Surrogate-model predictions

AlB2-type ThNi$_2$(0001)/cubic RuAl(111) | surrogate r2SCAN+rVV10 | work of separation per unit area: 5.93 J m-2
Pm-3m ScAl3(110) on R-3m CuFeO2(01-12) | surrogate r2SCAN+rVV10 (remark: this method failed a lab check: work of separation) | work of separation per unit area: 1.87 J m-2
rhombohedral Zr$_3$O(0001)/antifluorite Na$_2$Te(110) | surrogate r2SCAN+rVV10 (remark: this method failed a lab check: work of separation) | work of separation per unit area: 1.13 J m-2
cubic NiMnSb(110)/tetragonal PaAs$_2$(001) | surrogate r2SCAN+rVV10 | work of separation per unit area: 1.76 J m-2
tetragonal SnO(001)/rhombohedral RbTmS$_2$(10-11) | surrogate r2SCAN+rVV10 | work of separation per unit area: 0.3 J m-2
Pm-3m MgPd(110) on P-4m2 InGaSb2(100) [zincblende (110)] | surrogate r2SCAN+rVV10 (remark: this method failed a lab check: work of separation) | work of separation per unit area: 1.46 J m-2
cubic RuSi(100)/cubic RuGe(100) | surrogate r2SCAN+rVV10 | work of separation per unit area: 4.55 J m-2
Pm-3m CsCl(100) on Im-3 IrAs3(100) | surrogate r2SCAN+rVV10 | work of separation per unit area: 0.33 J m-2
β-Ta$_2$N(0001)/body-centered cubic Mo(111) | surrogate r2SCAN+rVV10 | work of separation per unit area: 5.08 J m-2
α-Co$_2$Si(101)/monoclinic Y$_2$Si$_2$O$_7$(010) | surrogate r2SCAN+rVV10 (remark: this method failed a lab check: work of separation) | work of separation per unit area: 1.78 J m-2
Im-3m Nb(110) on F-43m InP(111)B | surrogate r2SCAN+rVV10 (remark: this method failed a lab check: work of separation) | work of separation per unit area: 3.44 J m-2
Pm-3m NdB6(111) on Fm-3m Pt(111) | surrogate r2SCAN+rVV10 | work of separation per unit area: 3.38 J m-2
cubic ScPdSb(110)/monoclinic BaBiO$_3$(010) | surrogate r2SCAN+rVV10 | work of separation per unit area: 2.59 J m-2
bct In(110)/hexagonal Ti(10-10) | surrogate r2SCAN+rVV10 | work of separation per unit area: 2.76 J m-2
Im-3m Ta(110) on Pnma Ca3SiO(100) | surrogate r2SCAN+rVV10 (remark: this method failed a lab check: work of separation) | work of separation per unit area: 1.23 J m-2
Fm-3m LuS(100) on I41/a SrMoO4(001) | surrogate r2SCAN+rVV10 (remark: this method failed a lab check: work of separation) | work of separation per unit area: 1.5 J m-2
orthorhombic Pd$_7$Se$_4$(110)/tetragonal CsAgO(100) | surrogate r2SCAN+rVV10 (remark: this method failed a lab check: work of separation) | work of separation per unit area: 0.67 J m-2
hexagonal Mg(10-10)/cubic HfB$_{12}$(110) | surrogate r2SCAN+rVV10 | work of separation per unit area: 2.76 J m-2
I4/mcm Nb5Si3(100) on P63/mmc Co(10-11) | surrogate r2SCAN+rVV10 | work of separation per unit area: 4.36 J m-2
bct In(110)/hexagonal CdS(10-10) | surrogate r2SCAN+rVV10 (remark: this method failed a lab check: work of separation) | work of separation per unit area: 0.6 J m-2
Sr(111) bonded to ZnWO$_4$(010) | surrogate r2SCAN+rVV10 (remark: this method failed a lab check: a work of adhesion's change between two substrates) | interface separation energy: 1.63 J m-2
Sb(0001) bonded to Ti-ended Ti$_2$GaC(0001) | surrogate r2SCAN+rVV10 (remark: this method has passed no lab check, and failed one on pairs that react) | interface separation energy: 2.24 J m-2
CsCl-type HoRh(100)/cubic SrCl$_2$(110) | surrogate r2SCAN+rVV10 (remark: this method failed a lab check: work of separation) | work of separation per unit area: 0.77 J m-2
cubic perovskite KMgH$_3$(100)/cubic Cu$_3$NbSe$_4$(100) | surrogate r2SCAN+rVV10 | work of separation per unit area: 0.71 J m-2